orthorhombic OsAs2 (101) with a tetragonal ZrO2 (001) overlayer | ML-r2SCAN+rVV10 with HSE06 band edges | VBO (film relative to the substrate): -3.78 eV
Ga (010)/TeO2 (101) | ML-r2SCAN+rVV10 with HSE06 band edges | Schottky barrier Φ_n: 1.52 eV
orthorhombic InGaN2 (110) [wurtzite (10-10)] with a hexagonal Ca5P3O12F (11-20) overlayer | ML-r2SCAN+rVV10 with HSE06 band edges | VBO (film relative to the substrate): -2.17 eV
Cu in Pm-3n, dilute Ga solute | ML-DFT (r2SCAN) | solution enthalpy referenced to the pure solute element: -0.41 eV
Ti3Ir on a 3C-SiC (001) substrate | ML-DFT (r2SCAN) | interface energy per unit area: 1.21 J/m²
Rh3AgSb12 in R-3 | ML-r2SCAN+rVV10 | predicted electronic band gap: 0.00 eV
cubic Cu3Au (100) deposited on orthorhombic Sb2Se3 (100) | ML-r2SCAN+rVV10 with HSE06 band edges (remark: this method failed a lab check) | Schottky barrier Φ_n: 0.51 eV
K4Y3SbSe8 in R-3m, F on Se's site | ML-DD-RSH-CAM (remark: further charges may be stable) | donor level (1+/0) above E_v: 2.32 eV
amorphous Sn83Hf11Bi6 oxide | ML-r2SCAN+rVV10 (remark: a learned potential made the glass) | formation energy per atom: -1.96 eV atom⁻¹
amorphous Hf54B46 oxynitride with 25% N | ML-r2SCAN+rVV10 (remark: a learned potential made the glass) | density (d): 6.89 g/cc
K3TlI4 in I4/mmm | ML-r2SCAN+rVV10 | modulus of rigidity: 7.0 GPa
amorphous Si52In32Zn16 oxide | ML-r2SCAN+rVV10 (remark: a learned potential made the glass) | density (d): 4.16 g/cc
monolayer GaSe on NbC(100) | ML-r2SCAN+rVV10 with HSE06 band edges (remark: this method failed a lab check) | Schottky barrier Φ_n: 0.38 eV
interface of GaSb with AlP (substrate: GaP(001)) | ML-HSE06 + SOC (remark: this method failed a lab check) | CBO (second layer relative to the first layer): -0.14 eV
Rb2Mg3Br8 in C2/m | ML-r2SCAN+rVV10 | hole mass: 4.6 m_e
Ba2Sr2SiTe2 in Fdd2 | ML-r2SCAN+rVV10 | modulus of rigidity: 17.5 GPa